Machine-learning estimates, not calculations

estimated hybrid DFT (HSE06) gives Ga on Mo's site next to In on Mo's site in 2H-MoS2 in P63/mmc a binding energy of the complex for (Ga_Mo–In_Mo)′′′ from Ga_Mo′ + In_Mo′′ (> 0 is attractive) of -0.52 eV.

ML-hybrid DFT (HSE06) gives Ge on In's site next to interstitial Fe in bixbyite In2O3 in Ia-3 a binding energy of the complex for (Ge_In–Fe_i)^{•} from Ge_In^{•} + Fe_i^{×} (> 0 is attractive) of 0.21 eV.

surrogate hybrid DFT (HSE06) predicts that a Si–Y defect pair (Si_Sn–Y_Sn) in α-tin monoxide in P4/nmm has a binding energy of the complex for (Si_Sn–Y_Sn)^{•} from Si_Sn^{×} + Y_Sn^{•} (> 0 is attractive) of 0.18 eV.

ML-hybrid DFT (HSE06) gives a W–C defect pair (W_Sn–C_i) in rutile tin dioxide a binding energy of the complex for neutral defects (> 0 is attractive) of 1.48 eV.

estimated hybrid DFT (HSE06) predicts that a pair made of Ca substituting for Hf and vanadium at an interstitial site in HfO2 (hafnium oxide) in Pca21 has a binding energy of the complex for (Ca_Hf–vanadium_i)′ from Ca_Hf′′ + vanadium_i^{•} (> 0 is attractive) of 0.78 eV.

ML-estimated hybrid DFT (HSE06) predicts that Zr on Si's site next to interstitial vanadium (V, which isn't a vacancy) in α-quartz SiO2 in P3221 has a binding energy of the complex for (Zr_Si–vanadium_i)′ from Zr_Si^{×} + vanadium_i′ (> 0 is attractive) of 1.11 eV.

ML-hybrid DFT (HSE06) gives a vacancy–Co defect pair (V_Si–Co_i) in silicon-I a binding energy of the complex for (V_Si–Co_i)^{•} from V_Si^{×} + Co_i^{•} (> 0 is attractive) of 1.15 eV.

ML-predicted hybrid DFT (HSE06) predicts that Mg on Al's site next to P on N's site in wurtzite AlN in P63mc has a binding energy of the complex for (Mg_Al–P_N)^{•••••} from Mg_Al^{×} + P_N^{•••} + 2 h⁺ (> 0 is attractive) of 3.03 eV.

ML-hybrid DFT (HSE06) predicts that As on Si's site next to Bi on Si's site in zinc-blende SiGe in F-43m (an ordered alloy) has a binding energy of the complex for (As_Si–Bi_Si)^{••} from As_Si^{•} + Bi_Si^{•} (> 0 is attractive) of -0.24 eV.

surrogate hybrid DFT (HSE06) predicts that Cl on C's site next to Sb on Si's site in 4H-SiC in P63mc has a binding energy of the complex for (Cl_C–Sb_Si)^{×} from Cl_C′ + Sb_Si^{•} (> 0 is attractive) of 1.09 eV.

ML-estimated hybrid DFT (HSE06) gives a Cl–Fe defect pair (Cl_O–Fe_Zr) in monoclinic zirconia a binding energy of the complex for (Cl_O–Fe_Zr)^{•••} from Cl_O^{••} + Fe_Zr^{•} (> 0 is attractive) of 0.64 eV.

ML-estimated hybrid DFT (HSE06) gives an O–S defect pair (O_Ge–S_Ge) in diamond-cubic germanium in Fd-3m a binding energy of the complex for Fermi energy at the conduction band edge (> 0 is attractive) of 1.42 eV.

ML-hybrid DFT (HSE06) predicts that a F–N defect pair (F_O–N_i) in rutile titanium dioxide has a binding energy of the complex for (F_O–N_i)′ from F_O^{×} + N_i′ (> 0 is attractive) of 0.25 eV.

surrogate hybrid DFT (HSE06) gives In on Al's site next to Se on O's site in alpha-Al2O3 in R-3c a binding energy of the complex for (In_Al–Se_O)^{•••} from In_Al^{×} + Se_O^{•••} (> 0 is attractive) of 0.46 eV.

estimated hybrid DFT (HSE06) gives a vacancy–C defect pair (V_Ge–C_i) in rutile germanium dioxide in P42/mnm a binding energy of the complex for (V_Ge–C_i)′ from V_Ge′′′ + C_i^{••} (> 0 is attractive) of 6.47 eV.

ML-predicted hybrid DFT (HSE06) gives a Re–Sc defect pair (Re_Mg–Sc_Mg) in MgO (magnesium oxide) in Fm-3m a binding energy of the complex for (Re_Mg–Sc_Mg)′ from Re_Mg′ + Sc_Mg^{×} (> 0 is attractive) of 0.75 eV.